Machine-learning estimates, not calculations

| formula | method | remark | result |
|---|---|---|---|
| tetragonal SnO₂(110)/monoclinic BiVO₄(010) stack | surrogate r2SCAN+rVV10 | - | work of separation per unit area 1.26 J/m2 |
| hexagonal La(0001)/cubic TbMg(110) stack | surrogate r2SCAN+rVV10 | - | work of separation per unit area 1.54 J/m2 |
| hexagonal Hf(10-10)/cubic TbTe(100) stack | surrogate r2SCAN+rVV10 | - | work of separation per unit area 1.78 J/m2 |
| Be(0001)/BaO(110) | surrogate r2SCAN+rVV10 | this method failed a lab check: a work of adhesion's change between two substrates | interface separation energy 0.68 J/m2 |
| cubic PrPt₂(110)/rhombohedral B₆As(10-11) stack | surrogate r2SCAN+rVV10 | this method failed a lab check: work of separation | work of separation per unit area 3.34 J/m2 |
| I-42d CuInSe2(101) on F-43m TiCoSb(110) | surrogate r2SCAN+rVV10 | - | work of separation per unit area 1.57 J/m2 |
| cubic NdPt₂(110)/cubic YIr₂(110) stack | surrogate r2SCAN+rVV10 | - | work of separation per unit area 4.45 J/m2 |
| Fdd2 PtF4(010) on C2/c Ta2O5(110) | surrogate r2SCAN+rVV10 | - | work of separation per unit area 0.89 J/m2 |
| tetragonal Pt₂Si(112)/tetragonal Bi₂O₂Se(112) stack | surrogate r2SCAN+rVV10 | this method failed a lab check: work of separation | work of separation per unit area 1.09 J/m2 |
| tetragonal CuAu(110)/TaN(10-10) (P-6m2) stack | surrogate r2SCAN+rVV10 | - | work of separation per unit area 1.48 J/m2 |
| Pd(111)/Bi₂O₃(−101) | surrogate r2SCAN+rVV10 | this method failed a lab check: a work of adhesion's change between two substrates | interface separation energy 1.2 J/m2 |
| Cmcm Pd3S(001) on Fm-3m AgBr(111) | surrogate r2SCAN+rVV10 | this method failed a lab check: work of separation | work of separation per unit area 1.37 J/m2 |
| Pm-3m ZrRu(100) on Pbam Ca2SnO4(010) | surrogate r2SCAN+rVV10 | this method failed a lab check: work of separation | work of separation per unit area 4.14 J/m2 |
| cubic AlSb(110)/cubic ZnSe₂(100) stack | surrogate r2SCAN+rVV10 | - | work of separation per unit area 0.59 J/m2 |
| hexagonal BaAg₅(11-21)/hexagonal ZnO(11-20) stack | surrogate r2SCAN+rVV10 | this method failed a lab check: work of separation | work of separation per unit area 1.27 J/m2 |
| tetragonal YVO₄(100)/tetragonal Ba₂ZnN₂(101) stack | surrogate r2SCAN+rVV10 | - | work of separation per unit area 0.59 J/m2 |
| orthorhombic W₂C(111)/rhombohedral CuInO₂(01-12) stack | surrogate r2SCAN+rVV10 | this method failed a lab check: work of separation | work of separation per unit area 2.35 J/m2 |
| Fm-3m NiSi2(110) on R3c BiFeO3(11-20) | surrogate r2SCAN+rVV10 | this method failed a lab check: work of separation | work of separation per unit area 2.11 J/m2 |
| P63/mcm Hf5Ge3(10-10) on Fm-3m K2SiF6(110) | surrogate r2SCAN+rVV10 | this method failed a lab check: work of separation | work of separation per unit area 0.9 J/m2 |
| tetragonal CuAl₂(110)/orthorhombic TiGe₂(111) stack | surrogate r2SCAN+rVV10 | - | work of separation per unit area 1.97 J/m2 |
| P-3c1 Mg4Nb2O9(0001) on P63mc CdSe(0001)A | surrogate r2SCAN+rVV10 | - | work of separation per unit area 0.75 J/m2 |
| orthorhombic NiSi(111)/cubic CuI(110) stack | surrogate r2SCAN+rVV10 | this method failed a lab check: work of separation | work of separation per unit area 1.34 J/m2 |
| tetragonal HfO₂(101)/rhombohedral NiCl₂(0001) stack | surrogate r2SCAN+rVV10 | - | work of separation per unit area 0.35 J/m2 |
| hexagonal YCu₅(10-10)/tetragonal FePd(101) stack | surrogate r2SCAN+rVV10 | - | work of separation per unit area 3.06 J/m2 |